Machine-learning estimates, not calculations

{"compound": "litharge-type SnO", "system": "N_O-Y_Sn complex", "method": "ML-HSE06", "E_B (neutral) [eV]": 0.94}
{"compound": "zinc-blende ZnS", "system": "Cu_i interstitial beside an Ag_Zn substitution", "method": "ML-estimated HSE06", "defect-pair binding energy for Ag_Zn(-1) + Cu_i(-1) → Ag_Zn–Cu_i(-2) [eV]": -0.08}